Approximate values from a learned model for materials that may not exist (not calculations):

[ML-r²SCAN] CrPd5Au6 (Immm), (110) surface: surface formation energy = 1.4 J m-2
[ML-HSE] ScFeO3 (P-1): ε∞ = 4.7
[ML-HSE06 + spin-orbit coupling] In0.8125Ga0.1875As–In0.9375Al0.0625As heterointerface on a (110) InAs substrate (remark: this method failed a lab check): VBO (first layer − the second layer) = 0.1 eV
[ML-r2SCAN with HSE06's shift] amorphous Si56B24Ge20 oxide (remark: a learned potential made the glass; this method failed a lab check): estimated Tauc band gap = 6.3 eV